ML-r2SCAN+rVV10 gives the 1L-BiOCl/HfN(100) interface a rigid work of separation of 1.18 J m⁻².
ML-r2SCAN+rVV10 gives the 1L-Bi$_2$Se$_3$/Sn(101) interface a rigid work of separation of 0.41 J m⁻².